Surrogate-model predictions

## monoclinic AlNbO4(001)/tetragonal CuInS2(101) stack
estimated r2SCAN+rVV10 results
ideal work of separation: 0.48 J/m2

## cubic HfC(100)/rhombohedral PdCoO2(01-12) stack
estimated r2SCAN+rVV10 results
ideal work of separation: 1.64 J/m2

## tetragonal NbP(001)/CrB-type NiB(111) stack
estimated r2SCAN+rVV10 results
ideal work of separation: 4.57 J/m2

## tetragonal ZnF2(101)/orthorhombic Al4CO4(010) stack
estimated r2SCAN+rVV10 results
ideal work of separation: 2.05 J/m2

## Fm-3m Au(100) on Pm-3n Cr3Si(100)
estimated r2SCAN+rVV10 results
ideal work of separation: 3.02 J/m2

## hexagonal TaB2(0001)/cubic TiC(100) stack
estimated r2SCAN+rVV10 results
ideal work of separation: 4.46 J/m2

## face-centered cubic Ag(100)/rhombohedral Bi2Se3(0001) stack
estimated r2SCAN+rVV10 results
remark: this method failed a lab check: work of separation
ideal work of separation: 0.79 J/m2

## B2 HoHg(111)/cubic ZrO2(110) stack
estimated r2SCAN+rVV10 results
remark: this method failed a lab check: work of separation
ideal work of separation: 1.96 J/m2